Estimated by a model fitted to DFT

Cr5B3(112) (I4/mcm) grown on Pd3S(110) (Cmcm) by ML-estimated r²SCAN+rVV10 => work of separation (WoS) 3.99 J m⁻²
ZrAl3(001) (I4/mmm) grown on YAg(110) (Pm-3m) by ML-estimated r²SCAN+rVV10 => work of separation (WoS) 2.46 J m⁻²
P6422 TaSi2(0001) on F-43m InP(111)A by ML-estimated r²SCAN+rVV10 (remark: this method failed a lab check: work of separation) => work of separation (WoS) 1.91 J m⁻²
Ta2Ni(110) (I4/mcm) grown on Al2O3(100) (C2/m) by ML-estimated r²SCAN+rVV10 (remark: this method failed a lab check: work of separation) => work of separation (WoS) 1.34 J m⁻²
Fm-3m PtSn2(111) on Pm-3m ScF3(110) by ML-estimated r²SCAN+rVV10 (remark: this method failed a lab check: work of separation) => work of separation (WoS) 0.28 J m⁻²
SrSi6N8(010) (Imm2) grown on InSbS3(001) (Pnma) by ML-estimated r²SCAN+rVV10 => work of separation (WoS) 0.67 J m⁻²
PtGe2(110) (Pnnm) grown on ThSe2(101) (Pnma) by ML-estimated r²SCAN+rVV10 (remark: this method failed a lab check: work of separation) => work of separation (WoS) 0.58 J m⁻²
Y2C3(110) (I-43d) grown on RuGe(110) (P213) by ML-estimated r²SCAN+rVV10 (remark: this method failed a lab check: work of separation) => work of separation (WoS) 2.62 J m⁻²
LaSe(100) (Fm-3m) grown on YB2(10-11) (P6/mmm) by ML-estimated r²SCAN+rVV10 => work of separation (WoS) 1.32 J m⁻²
ZrIr3(100) (Pm-3m) grown on ZrCoBi(100) (F-43m) by ML-estimated r²SCAN+rVV10 (remark: this method failed a lab check: work of separation) => work of separation (WoS) 3.94 J m⁻²
TaB2(10-11) (P6/mmm) grown on Y5Si3(10-10) (P63/mcm) by ML-estimated r²SCAN+rVV10 => work of separation (WoS) 3.26 J m⁻²
Pm-3m NdCd(110) on Pm-3m TmTl(111) by ML-estimated r²SCAN+rVV10 => work of separation (WoS) 1.81 J m⁻²
P63/mcm Ta5N6(0001) on P63/mmc Zn(0001) by ML-estimated r²SCAN+rVV10 => work of separation (WoS) 2.23 J m⁻²
NiAl(110) (Pm-3m) grown on Au(100) (Fm-3m) by ML-estimated r²SCAN+rVV10 => work of separation (WoS) 2.88 J m⁻²
Cmmm BiTi8O7(010) on I4/mcm CuAl2(101) by ML-estimated r²SCAN+rVV10 => work of separation (WoS) 1.53 J m⁻²
InP(110) (F-43m) grown on Ba2CaWO6(112) (I4/m) by ML-estimated r²SCAN+rVV10 => work of separation (WoS) 0.89 J m⁻²